Surrogate-model predictions

{"compound": "diamond", "system": "first-neighbour pair formed by the Mg-on-C substitution and the N_i defect", "method": "ML-HSE06", "neutral binding energy [eV]": 4.26}
{"compound": "diamond-cubic Ge", "space_group": "Fd-3m", "system": "Li_Ge-V_Ge complex", "method": "surrogate HSE06", "binding energy (positive if they attract) (Fermi level at the conduction band's bottom) [eV]": 0.64}
{"compound": "wurtzite ZnO", "space_group": "P63mc", "system": "single N atom replacing O paired with Fe at an interstitial site at nearest-neighbour distance", "method": "ML-estimated HSE06", "defect-pair binding energy for N_O(-1) + Fe_i(+1) → N_O–Fe_i(0) [eV]": 0.96}
{"compound": "monoclinic HfO2", "space_group": "P21/c", "system": "F on O's site next to La on Hf's site", "method": "estimated HSE06", "binding energy for E_F pinned at the host's own trapped hole's level [eV]": 0.08}
{"compound": "2H-MoS2", "space_group": "P63/mmc", "system": "Si at a S site beside substitutional Re on the Mo sublattice", "method": "estimated HSE06", "binding energy (positive if they attract) (Re_Mo(+1) + Si_S(0) → Re_Mo–Si_S(+1)) [eV]": 0.41}
{"compound": "orthorhombic Si2N2O", "system": "S_N substitutional defect in the first coordination shell of a vacancy left by a missing Si atom", "method": "ML-estimated HSE06", "energy gain upon S_N(+1) + v_Si(-3) → S_N–v_Si(-2) [eV]": 4.49}
{"compound": "2H-WS2", "space_group": "P63/mmc", "system": "Al substituting for W immediately neighbouring one Re atom in place of a host W atom", "method": "ML-predicted HSE06", "binding energy (positive if they attract) (Al_W(-2) + Re_W(+1) → Al_W–Re_W(-1)) [eV]": 0.97}
{"compound": "bixbyite In2O3", "system": "complex of one N atom in an interstitial position and Ge at a site normally held by In at nearest-neighbour separation", "method": "surrogate HSE06", "binding energy (positive if they attract) (Ge_In(+1) + N_i(+1) → Ge_In–N_i(+2)) [eV]": 0.16}
{"compound": "hexagonal GaN", "system": "nearest-neighbor pair of interstitial K and a Ga atom at an interstitial site", "method": "ML-estimated HSE06", "stabilization energy of the pair in Ga_i(+3) + K_i(+1) → Ga_i–K_i(+4) [eV]": -1.03}
{"compound": "In0.5Ga0.5As, with In and Ga in alternate (001) planes (the real alloy is mostly random)", "system": "Cu at an interstitial site with As occupying one Ga site as its nearest neighbour", "method": "estimated HSE06", "neutral binding energy [eV]": 0.44}
{"compound": "hexagonal La2O3", "system": "C-on-La substitution and Mg at a site normally held by La on neighbouring sites", "method": "ML-HSE06", "defect-pair binding energy for C_La(+2) + Mg_La(+1) → C_La–Mg_La(+3) [eV]": 0.8}
{"compound": "hafnon, HfSiO4", "system": "Mg on Hf's site next to Mo on Si's site", "method": "surrogate HSE06", "binding energy in the neutral charge state [eV]": 6.67}
{"compound": "rhombohedral LaAlO3", "space_group": "R-3c", "system": "1NN complex of the Zr-on-La substitution with an interstitial H atom", "method": "surrogate HSE06", "binding energy (positive if they attract) (Zr_La(+1) + H_i(-1) → Zr_La–H_i(0)) [eV]": 0.87}
{"compound": "alpha-SnO", "space_group": "P4/nmm", "system": "Ba_Sn-V_Sn complex", "method": "surrogate HSE06", "binding energy (positive if they attract) (Fermi level at the conduction band's bottom) [eV]": 0.55}
{"compound": "alpha-quartz SiO2", "space_group": "P3221", "system": "beryllium at a silicon site paired with a hydrogen atom at an interstitial site", "method": "ML-predicted HSE06", "binding energy with pair and constituents neutral [eV]": 6.05}
{"compound": "ceria (CeO2)", "system": "C on O's site next to P on Ce's site", "method": "surrogate HSE06", "binding energy of the pair in charge state +3 [eV]": 2.56}
{"compound": "wurtzite BeO", "space_group": "P63mc", "system": "Li_Be substitution next to a Na interstitial", "method": "ML-predicted HSE06", "binding energy of the complex formed via Li_Be(0) + Na_i(+1) → Li_Be–Na_i(+1) [eV]": 0.36}
{"compound": "3C-SiC", "space_group": "F-43m", "system": "Li interstitial beside Al substituting for Si", "method": "ML-predicted HSE06", "binding energy (positive if they attract) (between neutral defects) [eV]": 2.64}
{"compound": "anatase TiO2", "space_group": "I41/amd", "system": "La on Ti's site next to Na on Ti's site", "method": "surrogate HSE06", "complex binding energy, La_Ti(-1) + Na_Ti(0) → La_Ti–Na_Ti(-1) [eV]": 0.43}
{"compound": "beta-Ga2O3", "space_group": "C2/m", "system": "H_i-Li_i pair", "method": "ML-estimated HSE06", "binding energy of the complex formed via H_i(+1) + Li_i(+1) → H_i–Li_i(+2) [eV]": -0.23}
{"compound": "c-Si", "system": "Cr atom at an interstitial site next to interstitial O", "method": "surrogate HSE06", "binding energy of the pair in charge state 0 [eV]": 0.55}
{"compound": "α-Al2O3", "space_group": "R-3c", "system": "complex of Li replacing an Al atom and a S_O substitution", "method": "estimated HSE06", "binding energy (positive if they attract) (Li_Al(0) + S_O(+2) → Li_Al–S_O(+2)) [eV]": 4.31}
{"compound": "zircon, ZrSiO4", "system": "F on O's site next to F on O's site", "method": "surrogate HSE06", "binding energy of the neutral pair [eV]": 1.89}
{"compound": "zinc-blende GaSb", "system": "Mn on Ga's site next to interstitial C", "method": "estimated HSE06", "reaction energy gain for Mn_Ga(0) + C_i(0) → Mn_Ga–C_i(0) [eV]": 0.63}